Properties predicted by machine learning for materials that may not exist.

Compound & Symmetry & Method & Result \\
\hline
Zr$_2$Zn$_5$Bi$_2$TeO$_{14}$ & Pc, no. 7 & ML-r2SCAN+rVV10, without spin-orbit coupling, averaged at 300 K, over all directions & average effective mass of holes 3.5 m0 \\
Nb$_{21}$Al$_8$V$_3$O$_{48}$ & Ima2, no. 46 & ML-r2SCAN & effective mass (holes) 10.4 m0 \\
K$_4$Na$_2$Y$_3$In$_3$S$_{12}$ & P$\bar{1}$, no. 2 & ML-r2SCAN & effective mass (holes) 2.20 m0 \\
Tl$_3$MnF$_7$ & P4$_2$/mcm, no. 132 & ML-r2SCAN+U & effective mass (holes) 2.54 m0 \\
SrHgZnF$_6$ & P312, no. 149 & ML-r2SCAN & effective mass (holes) 9.9 m0 \\
C$_6$H$_4$F$_2$N$_2$O$_2$ & P2$_1$/c, no. 14 & ML-r2SCAN+rVV10 & effective mass (holes) 6.4 m0 \\
S$_2$AsP & R3m, no. 160 & ML-r2SCAN+rVV10 & effective mass (holes) 0.72 m0 \\
sodium metaaluminate & P6$_3$/mmc, no. 194 & ML-r2SCAN+rVV10, averaged at 300 K & average effective mass of holes 2.49 m0 \\
BaSnSb$_2$S$_6$ & C2/c, no. 15 & ML-r2SCAN+rVV10 & effective mass (holes) 1.36 m0 \\
SnSb$_2$Se$_4$S & P$\bar{1}$, no. 2 & ML-r2SCAN & effective mass (holes) 0.88 m0 \\
Rb2PaTaO6 & P4mm, No. 99 & ML-r2SCAN & effective mass (holes) 1.81 m0 \\
Zr$_2$FeO$_4$(OH) & Pnma, no. 62 & ML-r2SCAN+U & effective mass (holes) 9.3 m0 \\